# Approximate values from a learned model for real and hypothetical materials (not calculations)

We ran ML-DFT-r2SCAN on Ca2Ag4In5 in Immm, No. 71 and found that its states at Fermi level is 0.34 per eV per atom.